compound; symmetry; functional; width of the photon-energy range with hyperbolic dispersion [eV]
tetragonal La₈Cu₆Sb₃W₂Se₃O₁₄; P4mm, no. 99; ML-r²SCAN; 0.63
orthorhombic Rh₅GaB₂; Immm, no. 71; ML-r²SCAN; 0.00
tetragonal SrIrAlSi₂; I-4m2, no. 119; ML-r²SCAN; 0.00
orthorhombic Ti₂ZnIr₃Si₄; C222₁, no. 20; ML-r²SCAN; 0.00
monoclinic La₃Ru₂Sn₃; C2/m, no. 12; ML-r²SCAN; 0.00
hexagonal MgTi₄C₂N₃; P6₃/mmc, no. 194; ML-r²SCAN; 0.05
monoclinic Yb₂AuZn; P2₁/m, no. 11; ML-r²SCAN; 0.00
monoclinic MgNa₄In; C2/m, no. 12; ML-r²SCAN; 0.00
tetragonal Ti₂S; P4₂/mnm, no. 136; ML-r²SCAN; 0.00
tetragonal La₄Zn₃Si; P4/mmm, no. 123; ML-r²SCAN; 0.00
tetragonal CuTi₃S₆; I4₁/amd, no. 141; ML-r²SCAN; 0.00
Mn4Nb6V2Ga9Sn3; P4/mmm; ML-r²SCAN; 0.00
FeCu3Ni4Rh4; C2/m; ML-r²SCAN; 0.00
monoclinic Ho₁₀In₂Hg₂Br₁₇N₂; Pm, no. 6; ML-r²SCAN+rVV10; 0.60
tetragonal NbPd₉Y₂; P4/mmm, no. 123; ML-r²SCAN; 0.00
tetragonal Mn₃Al₂Co₉As₂; P4/mmm, no. 123; ML-r²SCAN; 0.00
rhombohedral Ba₄Mg₄MnAl₂As₃; R-3m, no. 166; ML-r²SCAN; 0.00
tetragonal Rh₄Pd₂Be₅; I4/mmm, no. 139; ML-r²SCAN; 0.00
orthorhombic Li₃Ti₄Ag₃Ru₂Se₆O₈; Amm2, no. 38; ML-r²SCAN; 0.34
orthorhombic Sc₃MnO; Cmcm, no. 63; ML-r²SCAN; 0.00
tetragonal La₅Mg₂NiPd₂; P4/mbm, no. 127; ML-r²SCAN; 0.00
hexagonal SrAg₂Co₃; P6/mmm, no. 191; ML-r²SCAN; 0.00
monoclinic Ba₅Al₄; C2/m, no. 12; ML-r²SCAN; 0.00
rhombohedral LaRh₆Al₁₂; R-3m, no. 166; ML-r²SCAN; 0.00
BaAg2In; R-3m; ML-r²SCAN; 0.00
monoclinic Ir₂Al₉; P2₁/c, no. 14; ML-r²SCAN; 0.00
monoclinic Ag₆ZnGa₅; C2/m, no. 12; ML-r²SCAN; 0.00
orthorhombic Ga₃CuAs₈Pd₃Rh; Imma, no. 74; ML-r²SCAN; 0.00
tetragonal Hf₂AgIn₃; P4/mmm, no. 123; ML-r²SCAN; 0.00
monoclinic CuAsS; P2₁/c, no. 14; ML-r²SCAN; 0.00
Ba7La2Al11Ag; P-1; ML-r²SCAN; 0.00
triclinic AuPd₆La; P-1, no. 2; ML-r²SCAN; 0.00